Surrogate-model predictions

crystal & theory & remark & W$_{sep}$ [J m⁻²] \\
\hline
tetragonal CoSn$_2$(101)/monoclinic AlNbO$_4$(110) interface & ML-r²SCAN+rVV10 & this method failed a lab check: work of separation & 0.56 \\
tetragonal MoSi$_2$(001)/α-Ga(100) interface & ML-r²SCAN+rVV10 & - & 1.79 \\
cubic GaSb(110)/cubic pyrochlore Ca$_2$Ta$_2$O$_7$(110) interface & ML-r²SCAN+rVV10 & - & 0.42 \\
Pm-3m Ca3SnO(110) on F-43m ZnS(110) & ML-r²SCAN+rVV10 & - & 0.88 \\
P4/nmm PaAs2(001) on Pm-3m MgAu(111) & ML-r²SCAN+rVV10 & - & 1.41 \\
orthorhombic ZrPtGe(001)/hexagonal NiAs(10$\bar{1}$1) interface & ML-r²SCAN+rVV10 & - & 2.75 \\
orthorhombic RuSb$_2$(010)/tetragonal CdGeAs$_2$(101) interface & ML-r²SCAN+rVV10 & - & 1.03 \\
hexagonal YSi$_2$(10$\bar{1}$0)/cubic ZrRu(110) interface & ML-r²SCAN+rVV10 & - & 3.14 \\
tetragonal CoSn$_2$(101)/rhombohedral Bi(01$\bar{1}$2) interface & ML-r²SCAN+rVV10 & - & 0.87 \\
cubic ScPd$_3$(110)/tetragonal FePd(001) interface & ML-r²SCAN+rVV10 & - & 4.21 \\
tetragonal NbAs(001)/D8m V$_5$Si$_3$(100) interface & ML-r²SCAN+rVV10 & - & 5.95 \\
NiAl(110) on Al-terminated LiAlO$_2$(101) & ML-r²SCAN+rVV10 & this method failed a lab check: a work of adhesion's change between two substrates & 1.79 \\
cubic SnF$_3$(100)/tetragonal Sr$_2$ZnN$_2$(001) interface & ML-r²SCAN+rVV10 & - & 0.77 \\
Ag(111) on VSi-terminated V$_3$Si(001) & ML-r²SCAN+rVV10 & this method has passed no lab check, and failed one on pairs that react & 2.61 \\
Sc(0001) on Ti-terminated Ti$_5$Si$_3$(10$\bar{1}$1) & ML-r²SCAN+rVV10 & this method has passed no lab check, and failed one on pairs that react & 3.23 \\
TaN(10$\bar{1}$0) (P$\bar{6}$m2)/orthorhombic PbBi$_2$S$_4$(001) interface & ML-r²SCAN+rVV10 & this method failed a lab check: work of separation & 0.45 \\